Formula  Symmetry  Theory  Remark  Result
Mg14CoAlO16  Pmmm  ML-r²SCAN+U  -  shear modulus 130 GPa
Al₀.₁₈₇₅Ga₀.₈₁₂₅As₀.₂₅Sb₀.₇₅/AlSb interface on InAs(001)  -  ML-HSE06 with spin–orbit coupling  this method failed a lab check  valence-band offset (Al₀.₁₈₇₅Ga₀.₈₁₂₅As₀.₂₅Sb₀.₇₅ minus AlSb) 0.29 eV